A fitted model's guesses for real and hypothetical materials:

At the ML-r2SCAN with HSE06 band edges level, F vacancy in BaSrAg2Se2F2 (P4mm) (in the growth that favours it most) (remark: further charges may be stable) shows a formation energy with Fermi level in mid gap of 1.29 eV. At the ML-r2SCAN with HSE06 band edges level, substitutional C on the P site in monoclinic LaSiP3 (P2_1/c, no. 14) (Δμ at the growth limit of lowest defect ΔH_f) (remark: further charges may be stable) shows a formation energy with Fermi level in mid gap of 1.99 eV.